Estimated by a model fitted to DFT

α-Al2O3, interstitial Cu atom directly beside the Ti-on-Al substitution
functional: surrogate HSE06
binding energy for all-neutral constituents: 2.78 eV

zinc-blende ZnS, Al atom occupying a Zn site paired with a Mn interstitial
functional: ML-HSE06
neutral-state association energy: 0.89 eV

alpha-Ge, interstitial Li adjacent to As occupying one Ge site
functional: estimated HSE06
Fermi-level-dependent binding energy at the conduction band's bottom: 0.05 eV

α-GaN, extra Cr atom between lattice sites adjacent to the K interstitial
functional: ML-predicted HSE06
complex binding energy, Cr_i(+3) + K_i(+1) → Cr_i–K_i(+4): -1.08 eV

silicon, In on Si's site next to Pd on Si's site
functional: ML-HSE06
energy released by the reaction In_Si(-1) + Pd_Si(0) → In_Si–Pd_Si(-1): 0.59 eV

monoclinic HfO2, Ti on the Hf sublattice immediately neighbouring one As atom in place of a host Hf atom
functional: ML-predicted HSE06
stabilization energy of the pair in As_Hf(+1) + Ti_Hf(0) → As_Hf–Ti_Hf(+1): 0.26 eV

rutile TiO2 [P42/mnm], Ga_Ti-K_i pair
functional: ML-predicted HSE06
fixed-charge binding energy for Ga_Ti(-1) + K_i(+1) → Ga_Ti–K_i(0): 0.19 eV

zinc-blende InP, first-neighbour pair formed by substitutional Sr on the In site and an interstitial Ni atom
functional: surrogate HSE06
fixed-charge binding energy for Sr_In(-1) + Ni_i(+1) → Sr_In–Ni_i(0): 0.59 eV